Estimated by a model fitted to DFT

crystal, space group, system, functional, remark, result
SiC, -, "Co_C–V_C complex in charge state +1, 3C", ML-estimated r2SCAN, -, migration barrier 5.71 eV
HfO2, P21/c, "interstitial Al carrying total charge -1, monoclinic", surrogate r2SCAN, -, activation energy for migration 2.25 eV
InGaZnO4, P2/m, "interstitial K next to interstitial O, an ordered alloy", surrogate HSE06, -, energy released by the reaction K_i(+1) + O_i(0) → K_i–O_i(+1) 0.17 eV
zinc-blende BAs, -, "extra, interstitial Be atom next to a N atom at an interstitial site", ML-predicted HSE06, -, pair binding energy for a Fermi level at the valence band's top 1.09 eV
SiO2, P3221, "migration of interstitial S, α-quartz, charge +2", ML-estimated r2SCAN, -, migration barrier 0.95 eV
monoclinic ZrO2, -, 1NN complex of La substituting for Zr with a vacancy left by a missing Zr atom, estimated HSE06, shallow levels aren't counted, position of the 0/-1 level above the VBM 1.17 eV
CaF2, Fm-3m, C on F's site next to interstitial Na, surrogate HSE06, shallow levels aren't counted, 0/-1 thermodynamic level (from VBM) 6.05 eV
zinc-blende AlAs, -, Zr_Al-V_Al pair in the -2 charge state, ML-estimated HSE06, -, long-range migration barrier 1.98 eV
orthorhombic Si2N2O, -, Ti substituting for Si in the first coordination shell of the O monovacancy, estimated HSE06, -, binding energy of the complex formed via Ti_Si(-1) + v_O(0) → Ti_Si–v_O(-1) 1.24 eV
wurtzite AlN, P63mc, H_i defect and a single Mn atom replacing Al side by side, ML-estimated HSE06, shallow levels aren't counted, depth of the +2/+1 level below the CBM 5.12 eV
diamond cubic Si, Fd-3m, "B on Si's site next to interstitial vanadium (V, which isn't a vacancy)", estimated HSE, -, binding energy (positive if they attract) (between neutral defects) 1.54 eV
wurtzite ZnO, P63mc, N substituting for O in the first coordination shell of substitutional S on the O site, ML-HSE06, shallow levels aren't counted, ε(+3/+1) above the valence band maximum 0.54 eV